Estimated by a model fitted to DFT

| formula | functional | remark | result |
|---|---|---|---|
| I-42d CdGeAs<sub>2</sub>(100) on a R-3m NaRhO<sub>2</sub>(0001) substrate | ML-estimated r²SCAN+rVV10 | - | ideal work of separation (W<sub>sep</sub>) 0.87 J m-2 |
| P63mc MoN(10-10) on F-43m GaAs(110) | ML-estimated r²SCAN+rVV10 | this method failed a lab check: work of separation | ideal work of separation (W<sub>sep</sub>) 1.94 J m-2 |
| P-3m1 Ta<sub>2</sub>C(10-10) on a P6<sub>3</sub>/mmc Tb(10-11) substrate | ML-estimated r²SCAN+rVV10 | - | ideal work of separation (W<sub>sep</sub>) 4.32 J m-2 |
| Ni(001) coating on Ti<sub>2</sub>N(111) | ML-estimated r²SCAN+rVV10 | this method has passed no lab check, and failed one on pairs that react | separation work 3.95 J m-2 |